Estimates for ideal, clean interfaces

tetragonal ZrSiSe (001)/orthorhombic antiperovskite Ba3GeO (010) junction by ML-predicted r2SCAN+rVV10 (remark: this method failed a lab check: work of separation) → ideal work of separation 0.8 J/m2
orthorhombic IrGe (001)/hexagonal LaCu2 (0001) junction by ML-predicted r2SCAN+rVV10 → ideal work of separation 2.8 J/m2
film of Pd (001) on ilmenite-structured ZnTiO3 (10−14) by ML-predicted r2SCAN+rVV10 (remark: this method failed a lab check: a work of adhesion's change between two substrates) → ideal work of separation 1.2 J/m2
Ca(111) on Si3N4(0001) (β-silicon nitride structure) by ML-predicted r2SCAN+rVV10 (remark: this method failed its lab check) → ideal work of separation 2.4 J/m2
MoSi2-type TaNi2 (001)/cubic Pd13Te3 (100) junction by ML-predicted r2SCAN+rVV10 → ideal work of separation 4.7 J/m2
film of Be (0001) on lithium niobate-structured LiNbO3 (11−20) by ML-predicted r2SCAN+rVV10 (remark: this method failed a lab check: a work of adhesion's change between two substrates) → ideal work of separation 1.4 J/m2
hexagonal Nd (0001)/hexagonal MgB2 (0001) junction by ML-predicted r2SCAN+rVV10 → ideal work of separation 4.4 J/m2
monoclinic YTaO4 (010)/chalcopyrite CaGeN2 (110) junction by ML-predicted r2SCAN+rVV10 → ideal work of separation 1.5 J/m2